# Output of a DFT surrogate for materials that may not exist

At the ML-r2SCAN+rVV10 with HSE06 band edges level, P4/mmm NbIr(100) on F-43m BAs(110) (remark: this method failed a lab check) shows an electron barrier of 1.35 eV.

According to ML-r2SCAN+rVV10 with HSE06 band edges, zinc-blende BeTe(110) covered by C40 NbGe2(0001) (remark: this method failed a lab check) has an electron barrier of 1.45 eV.

At the ML-r2SCAN+rVV10 with HSE06 band edges level, orthorhombic BaMgF4(010) covered by cubic HfN(100) (remark: this method failed a lab check) shows an electron barrier of 0.91 eV.

At the ML-r2SCAN+rVV10 with HSE06 band edges level, cubic LiCl(100) covered by cubic LaS(100) (remark: this method failed a lab check) shows an electron barrier of 2.00 eV.

At the ML-r2SCAN+rVV10 with HSE06 band edges level, β-Mg2V2O7(010) covered by cubic Ir(111) (remark: this method failed a lab check) shows an electron barrier of 0.66 eV.

At the ML-r2SCAN+rVV10 with HSE06 band edges level, Fm-3m DyH2(111) on I-42d AgAlSe2(103) (remark: this method failed a lab check; 4f levels left out) shows an electron barrier of 0.43 eV.

According to ML-r2SCAN+rVV10 with HSE06 band edges, hexagonal InN(10-10) covered by rock-salt NdTe(100) (remark: this method failed a lab check; 4f levels left out) has an electron barrier of -0.85 eV.

According to ML-r2SCAN+rVV10 with HSE06 band edges, rock-salt LiI(100) covered by monoclinic CuAl(001) (remark: this method failed a lab check) has an electron barrier of 2.53 eV.